HfCa4SrBa2B6O18 (P21/c)
functional: ML-HSE06
electronic permittivity: 2.99

K2CuP4O12 (P21/c)
functional: ML-r2SCAN
electronic permittivity: 2.41

ScZn2CsB2S6 (P63/m)
functional: ML-HSE06
electronic permittivity: 4.16

TaTlF6 (R-3)
functional: ML-r2SCAN
electronic permittivity: 2.51